crystal, space group, case, theory, mean in-plane tensile surface stress [N/m]
CdSnP2, I-42d, (101) surface, ML-r2SCAN meta-GGA, 2.16
ThLa6CaC10(001) surface, P2/m, -, ML-r2SCAN meta-GGA, 0.43
PtYSbO6(10-12) surface, P-31c, -, ML-r²SCAN+U, 0.91
MgSn2, P63/mmc, (10-10) surface, ML-r2SCAN meta-GGA, 0.96